Provenance: each value below was estimated by a machine-learned model emulating the named method, and none was calculated or measured. Some random noise has been added.

Note that the ML-estimated HSE06 hybrid DFT complex binding energy (neutral defects, > 0 is attractive) for the germanium–lanthanum complex (Ge_In–La_In) in InGaZnO4 (P2/m, ordered alloy phase) is 0.8 eV.
With ML-estimated HSE06 hybrid DFT, the neutral-interstitial binding energy for Co at an interstitial site trapped by the vacancy-dopant cluster Be3V in diamond cubic Si (Fd-3m) is 1.72 eV.
Estimated segregation energy per atom (most stable interface position minus a position inside the semiconductor) for a single P atom replacing Si at an interface site in the Y2In/Si (111) stack (remark: an idealized interface) (ML-estimated r2SCAN meta-GGA): about -0.6 eV.
For Te_O-Zr_i in rutile GeO2 (No. 136), ML-estimated HSE06 hybrid DFT gives the pair binding energy (> 0 is attractive) for neutral defects as about -0.71 eV.
With exchange and correlation described by ML-estimated HSE06 hybrid DFT, the binding energy (neutral pair from neutral constituents, > 0 is attractive) for an Al<sub>i</sub>-Al<sub>i</sub> pair in diamond cubic elemental silicon (Fd-3m) is about 0.6 eV.
The ML-estimated r2SCAN meta-GGA number for the solute segregation energy (energy with the dopant at its preferred interface site less that with it in the semiconductor) of one Se atom in place of a host Si atom at the interface of SiGe (110) with an overlayer of Pd (remark: an idealized interface) is about -2.1 eV.
Using ML-estimated HSE06 hybrid DFT, we find that the pair binding energy for neutral pair from neutral constituents (isolated defects minus complex) for an yttrium substitutional complexed with the boron interstitial in Si is about 3.76 eV.
When an extra Zn atom between lattice sites attached to the dopant-decorated vacancy Te4V in elemental silicon-I is treated with ML-estimated HSE06 hybrid DFT, the capture energy (drop in energy on adding one neutral interstitial to the neutral cluster) is 0.24 eV.
The ML-estimated HSE06 hybrid DFT value of the binding energy (positive if they attract) (between neutral defects) for Hᵢ-Ga_Ca in calcium fluoride (CaF₂) (#225) is 1.16 eV.
For Al on a host lattice site at an interface site in the BaGe/Si (001) stack (remark: an idealized interface), ML-estimated r2SCAN meta-GGA gives the bulk-to-interface segregation energy as -0.93 eV.
Applied to interstitial Co next to interstitial W in ZnTe (F-43m), ML-estimated HSE06 hybrid DFT gives the binding energy E_b (positive means attraction) for neutral pair from neutral constituents as 2.0 eV.
Property: segregation energy (final minus initial energy as the dopant leaves the semiconductor interior for the best interface site); system: the N_Ge substitutional defect at the Ti/Ge (110) interface (remark: an idealized interface); ML-estimated r2SCAN meta-GGA value: -4.1 eV.
